ML-r²SCAN+D4 gives Hg3Ta2S5 (P6_3/m) a bulk modulus of 26.5 GPa.

ML-r²SCAN+rVV10 predicts that SnZn5La2 (Cmcm) has a bulk modulus of 74 GPa.

ML-r²SCAN predicts that MoVN (P4/nmm) has a bulk modulus of 305 GPa.

ML-r²SCAN predicts that CaGaAcF6 (P312) has a bulk modulus of 51.3 GPa.

ML-r²SCAN gives EuZnPd (Pnma) a bulk modulus of 67 GPa.

ML-r²SCAN predicts that Sc4GaNi (I4_1/amd) has a bulk modulus of 79 GPa.

ML-r²SCAN predicts that Hf7PtBa4Sr4O24 (P-3m1) has a bulk modulus of 173 GPa.

ML-r²SCAN gives Pt3Ni12Co4Nb3Li2 (Cmmm) a bulk modulus of 197 GPa.

ML-r²SCAN gives Ti2Mg3KO7 (P-1) a bulk modulus of 112 GPa.

ML-r²SCAN predicts that La5Ge3 (P6_3/mcm) has a bulk modulus of 50.9 GPa.

ML-r²SCAN predicts that Pd5Sn10In21EuBa2 (Imm2) has a bulk modulus of 55 GPa.

ML-r²SCAN+U predicts that In2CoTeO8 (Cmmm) has a bulk modulus of 169 GPa.